Every entry in this file is a machine-learned estimate of what the listed functional would return, not a calculated or measured result. Some random noise has been added.

The ML-predicted HSE06 data give the binding energy Eb for neutral defects (energy cost of separating the pair) for a vacancy of Si next to Na on Ge's site in zinc-blende SiGe (F-43m, an ordered alloy) as 2.5 eV.
In the case of the Bi_Ge–W_i complex in zinc-blende GeSi (F-43m, alloy with ordered site occupancy), the E_b for neutral defects (energy released on pairing) from ML-predicted HSE06 is 0.0 eV.
Property: pairing energy (isolated defects minus complex) for neutral defects; system: the Se_Si-Be_Si associate in diamond cubic Si; ML-predicted HSE06 value: 2.9 eV.
The predicted segregation energy per atom (most stable interface position minus a position inside the semiconductor) for a substitutional Mg atom located at the Ge(110)/LaSi boundary (remark: an idealized interface), using ML-predicted r²SCAN, is -0.9 eV.
We consider Te on a host lattice site at the VNi2Ga/SiGe(110) interface (remark: an idealized interface), for which the ML-predicted r²SCAN segregation energy (dopant energy at the best interface site minus that inside the semiconductor) is -1.87 eV.
This section concerns the In-on-Si substitution at the interface that Si(100) forms with a-Ga2O3 (remark: an idealized interface; a learned potential made the glass), whose interfacial segregation energy in ML-predicted r²SCAN is about 0.08 eV.
ML-predicted HSE06 puts the binding energy (positive if they attract) (between neutral defects) for interstitial Co next to interstitial N in diamond-cubic Ge (Fd-3m) at about 1.79 eV.
In the case of a pair made of a substitutional Ti atom and Ti in an interstitial position in Si, the E_b (energy released on pairing) for neutral pair from neutral constituents from ML-predicted HSE06 is about 1.2 eV.
System: a ruthenium–vacancy defect pair (Ru_i–V_In) in ZB InP; functional: ML-predicted HSE06; binding energy (positive if they attract) (between neutral defects): 3.9 eV.
When the Zn(Ge)-Cl(i) associate in diamond-cubic germanium (Fd-3m) is treated with ML-predicted HSE06, the binding energy Eb (neutral pair from neutral constituents, positive means attraction) is about 1.18 eV.
We consider a Cu–Te defect pair (Cuᵢ–Te_O) in rutile SnO₂, for which the ML-predicted HSE06 pair binding energy for neutral pair from neutral constituents (energy released on pairing) is 0.3 eV.
We consider the (V_N + Ni_B) complex in h-boron nitride, for which the ML-predicted HSE06 pair binding energy for neutral pair from neutral constituents (isolated defects minus complex) is 4.2 eV.
